1. La₂SiO₅(−101)–CuAu(101) interface: ML-r2SCAN+rVV10 with HSE06 band edges electron barrier 3.18 eV
2. Al₂SiO₅(001)–RuAl(110) interface: ML-r2SCAN+rVV10 with HSE06 band edges electron barrier 3.54 eV
3. LaGaO₃(120)–Tl(0001) interface: ML-r2SCAN+rVV10 with HSE06 band edges electron barrier 2.04 eV
4. Li₃PO₄(110)–CuZn(110) interface: ML-r2SCAN+rVV10 with HSE06 band edges electron barrier 4.79 eV
5. AlF₃(01−12)–CoAl(110) interface: ML-r2SCAN+rVV10 with HSE06 band edges electron barrier 2.27 eV
6. SnO₂(110)–TiAl(101) interface: ML-r2SCAN+rVV10 with HSE06 band edges electron barrier -0.51 eV
7. polar orthorhombic hafnia-type HfO₂(110)–Al₃Sc(111) interface: ML-r2SCAN+rVV10 with HSE06 band edges electron barrier 1.97 eV
8. AlN(11−20)–Ni(001) interface: ML-r2SCAN+rVV10 with HSE06 band edges electron barrier 3.09 eV
9. NaTaO₃(120)–CuAu(101) interface: ML-r2SCAN+rVV10 with HSE06 band edges electron barrier 0.38 eV
10. α-cristobalite-type SiO₂(001)–CuZn(110) interface: ML-r2SCAN+rVV10 with HSE06 band edges electron barrier 3.36 eV
11. ZnAl₂O₄(001)–NiAl(110) interface: ML-r2SCAN+rVV10 with HSE06 band edges electron barrier 2.34 eV
12. Tl(0001) on Ga2O3(11−20) (corundum structure): ML-r2SCAN+rVV10 with HSE06 band edges electron barrier 0.26 eV
13. Rh(001) on LiGaO2(100) (β-NaFeO2 structure): ML-r2SCAN+rVV10 with HSE06 band edges electron barrier 1.98 eV
14. Ta₂O₅(110)–TiN(001) interface: ML-r2SCAN+rVV10 with HSE06 band edges electron barrier 1.04 eV
15. Sn(100) on KBr(110) (rock salt structure): ML-r2SCAN+rVV10 with HSE06 band edges electron barrier 2.52 eV
16. BaF₂(110)–Pt₃Sn(111) interface: ML-r2SCAN+rVV10 with HSE06 band edges electron barrier 4.34 eV